PdTi8Sb4Te8 in R3m / ML-r2SCAN / energy of formation -0.66 eV per atom
K(110) on Ti-ended PbTiO3(100) (tetragonal perovskite structure) / ML-r2SCAN+rVV10 with HSE06 band edges / electron barrier 0.15 eV
Ba3La2Ge2Te4 in R3m, (0001) surface / ML-r2SCAN+rVV10 / surface energy 0.59 J/m²
GdAlO3(110) on top of Ca3BN3(110) / ML-r2SCAN+rVV10 (remark: this method failed a lab check) / work of separation 1.60 J/m²
B3Cr3Pd4 in P6_3mc, (10-10) facet / ML-r2SCAN / surface energy 1.92 J/m²
Al3Ba2Ru in R-3m, (21-31) facet / ML-r2SCAN / work function 2.31 eV
amorphous Sn27Si18Sb20Te35 / ML-r2SCAN+rVV10 (remark: a learned potential made the glass) / formation energy 0.03 eV/atom
Zr3In on amorphous SiO2 / ML-r2SCAN (remark: a learned potential made the glass) / unrelaxed work of separation 1.49 J/m²
AuPdRhY in Pmmm / ML-r2SCAN / plasma frequency 4.44 eV
LiAlSi2O6 in C2/c, (110) surface / ML-r2SCAN / ionization potential 7.94 eV
BBaFO3Zn in P-6, H in an interstitial position (H_i), at the chemical potential limit most favorable to the defect / ML-r2SCAN with HSE06 band edges (remark: further charges may be stable) / formation energy with Fermi level in mid gap 1.24 eV
FeN4Nb2Sr in Cmcm, neutral N vacancy (V_N), N-rich growth conditions / ML-r2SCAN / defect formation energy 1.92 eV
Nb in P63/mmc, dilute Zn solute / ML-r2SCAN / heat of solution from its element -0.11 eV
ScTaO4 in Pbcn, (101) surface / ML-r2SCAN / surface energy 1.30 J/m²
CdMgP4Si2 in I-4 / ML-DD-r2SCANH with spin-orbit coupling / predicted band gap 2.25 eV
AuF6Ga in R-3 / ML-HSE06 / electronic permittivity 2.80